Rough figures, taken from calculations and perturbed at random

wurtzite GaN (P63mc), C on N's site next to Mn on Ga's site
functional: approximate HSE06
pair binding energy ((C_N-Mn_Ga)^+ formed from C_N^0 + Mn_Ga^+, positive means attraction): 1.62 eV

aluminium nitride, Sc_Al–Mg_Al
functional: approximate HSE06
pair binding energy (Fermi energy at mid-gap, positive means attraction): -0.39 eV

beta-gallium sesquioxide, Sn_Ga–Ca_Ga
functional: approximate HSE06
pair binding energy (Fermi level at the host's own trapped hole's level, positive means attraction): 0.02 eV

beta-trisilicon tetranitride, O_i–Si_N
functional: approximate HSE06
remark: Si_N–O_i can rearrange into a lower defect; the host may rearrange around O_i(-2)
pair binding energy ((Si_N-O_i)^- formed from Si_N^+ + O_i^2-, positive means attraction): 3.23 eV

monoclinic hafnium(IV) oxide, Sn_Hf–Mg_Hf
functional: approximate HSE06
remark: the host may rearrange around Mg_Hf–Sn_Hf(+2); the host may rearrange around Mg_Hf(+2)
pair binding energy (Fermi level at the host's own trapped hole's level, positive means attraction): 0.67 eV

baddeleyite (zirconium(IV) oxide), Sr_Zr–Nb_Zr
functional: approximate HSE06
pair binding energy ((Nb_Zr-Sr_Zr)^- formed from Nb_Zr^+ + Sr_Zr^2-, positive means attraction): 0.84 eV

germanium, O_i–H_i
functional: approximate HSE06
pair binding energy ((H_i-O_i)^+ formed from H_i^+ + O_i^0, positive means attraction): 0.79 eV

bixbyite In2O3 (Ia-3), vacancy of In next to a vacancy of O
functional: approximate HSE06
pair binding energy (neutral pair from neutral constituents, positive means attraction): 3.61 eV